This document contains no calculations or measurements, only machine-learned estimates of what each named method would give. Some random noise has been added.

For the relaxed separation energy per unit area for the Pd(001)/rutile-type IrO2(110) junction incorporating 0.62 ML of C (remark: this method has passed no lab check, and failed one on pairs that react), the estimated r2SCAN+rVV10 value is about 2.07 J/m2.
For Sn(100) on B-ended ScB2(11-21) (aluminium diboride structure) with 3.8 atoms of O per square nanometre between them (remark: this method has passed no lab check, and failed one on pairs that react), we find the estimated r2SCAN+rVV10 relaxed separation work to be 1.4 J/m2.
Checked the estimated r2SCAN relaxed separation work (lower of the values for leaving the impurity on the film or on the substrate) for Pd(001) on lithiophosphate-type Li3PO4(010) with B at a dose of 6.9e14 cm^-2 trapped beneath the film (remark: not checked against measurements) and got about 0.8 J/m2.
In the estimated r2SCAN+rVV10 description of the Ag(001)-on-Ta-ended Ta2AlC(0001) (211 MAX structure) interface carrying Al at a coverage of 1/4 ML (remark: this method has passed no lab check, and failed one on pairs that react), the relaxed separation energy per unit area is 3.09 J/m².
For reference, the estimated r2SCAN+rVV10 work of separation (relaxed, with the impurity staying on whichever surface gives the lower energy) for a film of Bi(0001) on B-ended ZrB2(0001) (aluminium diboride structure) with an amount of S equivalent to 0.57 ML at the interface (remark: this method has passed no lab check, and failed one on pairs that react) is about 1.03 J/m².
Within estimated r2SCAN+rVV10, the work of separation (relaxed separated slabs minus the joined interface, per unit area, with the impurity on its preferred side) for a layer of Pd(111) on a substrate of HfO2(101) (tetragonal zirconia structure) with 4.5 atoms of O per square nanometre sandwiched between them (remark: this method failed a lab check: a work of adhesion's change between two substrates) comes to 1.1 J/m2.
Using estimated r2SCAN, we find that the work of separation (relaxed, with the impurity staying on whichever surface gives the lower energy) for Sn(100)/GaN(10-10) (wurtzite structure) with S at an areal density of 4.3 nm^-2 between film and substrate (remark: not checked against measurements) is 1.1 J/m2.
The estimated r2SCAN number for the work of separation of the Au(111)/TiO2-ended cubic perovskite-type SrTiO3(001) boundary decorated with N at 2.2 atoms per nm² (remark: not checked against measurements) is 0.4 J/m².
Checked the estimated r2SCAN+rVV10 work of adhesion (energy per area to part the interface into relaxed surfaces, leaving the impurity where the energy is lower) for a film of Os(0001) on MoN(10-10) (δ-MoN structure) with O at a dose of 7.0e14 cm^-2 at the interface (remark: this method has passed no lab check, and failed one on pairs that react) and got 1.4 J/m².
If estimated r2SCAN is used for a layer of In(101) on a substrate of ZrC(001) (rock salt structure) with 1.1e15 atoms/cm² of N sandwiched between them (remark: not checked against measurements), the resulting work of separation after relaxation is 0.22 J/m2.
The estimated r2SCAN functional places the relaxed work of separation (impurity left on the energetically preferred surface) for LaOBr(001) (matlockite structure) coated with Cr(110), with Mg at an areal density of 6.8 nm^-2 at the boundary (remark: not checked against measurements) at 0.32 J/m².
This section concerns the Cu(111)/Ti-ended aluminium diboride-type TiB2(0001) interface after the addition of B at 9.8 atoms per nm² (remark: not checked against measurements), whose interfacial work of separation in estimated r2SCAN is about 3.7 J/m².
The table lists the estimated r2SCAN work of separation for a layer of Pb(111) on a substrate of rhombohedral trifluoride-type AlF3(01-12) with N at an areal density of 7.3 nm^-2 sandwiched between them (remark: not checked against measurements) as about 0.2 J/m2.
The relaxed film-substrate work of separation that estimated r2SCAN+rVV10 assigns to Al(001) on Al-ended AlB2(0001) (aluminium diboride structure) with 6.4 atoms of F per square nanometre where the two meet (remark: this method has passed no lab check, and failed one on pairs that react) is 1.12 J/m2.
